{"compound": "monoclinic ScTaO₄(110)/trigonal Mg₃Nb₆O₁₁(0001)", "method": "ML-r2SCAN+rVV10", "remark": "this method failed a lab check", "work of separation W_sep [J/m2]": 1.65}
{"compound": "Fm-3m BaO(100) on P-3m1 La2O2Se(0001)", "method": "ML-r2SCAN+rVV10", "remark": "this method failed a lab check", "work of separation W_sep [J/m2]": 0.75}
{"compound": "hexagonal Ru(0001)/monoclinic PbTi₃O₇(100)", "method": "ML-r2SCAN+rVV10", "remark": "this method failed a lab check", "work of separation W_sep [J/m2]": 1.08}
{"compound": "hexagonal AuSn(0001)/cubic CdTe(110)", "method": "ML-r2SCAN+rVV10", "remark": "this method failed a lab check", "work of separation W_sep [J/m2]": 0.83}
{"compound": "P-62m Pd2Si(0001) on I4/mmm Pt2Si(101)", "method": "ML-r2SCAN+rVV10", "remark": "this method failed a lab check", "work of separation W_sep [J/m2]": 2.82}
{"compound": "tetragonal LaOBr(001)/zircon-type CaCrO₄(100)", "method": "ML-r2SCAN+rVV10", "remark": "this method failed a lab check", "work of separation W_sep [J/m2]": 0.39}
{"compound": "cubic FeRh(100)/413 MAX phase AlTi₄N₃(0001)", "method": "ML-r2SCAN+rVV10", "remark": "this method failed a lab check", "work of separation W_sep [J/m2]": 5.28}
{"compound": "β′-TaRu(110)/monoclinic Al₂O₃(100)", "method": "ML-r2SCAN+rVV10", "remark": "this method failed a lab check", "work of separation W_sep [J/m2]": 1.25}
{"compound": "I4/mmm In(101) on F-43m GaSb(110)", "method": "ML-r2SCAN+rVV10", "remark": "this method failed a lab check", "work of separation W_sep [J/m2]": 0.76}
{"compound": "cubic YB₆(110)/half-Heusler NdPdBi(100)", "method": "ML-r2SCAN+rVV10", "remark": "this method failed a lab check", "work of separation W_sep [J/m2]": 1.89}
{"compound": "P42/mnm GeO2(101) on Pnma BaCl2(001)", "method": "ML-r2SCAN+rVV10", "remark": "this method failed a lab check", "work of separation W_sep [J/m2]": 0.61}
{"compound": "cubic PbTe(111)/tetragonal Ga₂Te₅(100)", "method": "ML-r2SCAN+rVV10", "remark": "this method failed a lab check", "work of separation W_sep [J/m2]": 0.28}